Properties predicted by machine learning for real and hypothetical materials.

ML-r2SCAN meta-GGA gives LaCoGa in Pnma an E_form of -0.35 eV/atom.
ML-r2SCAN meta-GGA gives MgPb₃ in Pm-3m an E_form of 0.00 eV/atom.